Crystal; Space group; Theory; ε2^inter(1.25 eV)
Ga4 Pd3 Pt2 Sc5; Cmcm, orthorhombic; ML-DFT (r2SCAN); 27
Pd6 Si4 Tb1; P-6m2, hexagonal; ML-DFT (r2SCAN); 26
Cu1 Pd8 Y3; R3m, rhombohedral; ML-DFT (r2SCAN); 29
Ni2 Pd1 Pt1; Cm, monoclinic; ML-DFT (r2SCAN); 40
CaLa5YAs5Se2; Pmm2; ML-r²SCAN+rVV10; 0.9
Al2 Ga2 La3; Immm, orthorhombic; ML-DFT (r2SCAN); 23
Ce1 Se5 Y4; I4/mmm, tetragonal; ML-DFT (r2SCAN); 4.3
Si2 Ti1 W3; P4mm, tetragonal; ML-DFT (r2SCAN); 33